# Approximate values from a learned model for real and hypothetical materials

With ML-r2SCAN, we obtain for Al4SeSO12 (space group P-31m) a mean κ_lat at 300 K with no phonon–isotope scattering (r2SCAN phonon BTE) of 28.0 W/m·K.

Calculations on AgIrNd2 (space group P2_1/m) with ML-r2SCAN yield a B_0 of 76 GPa.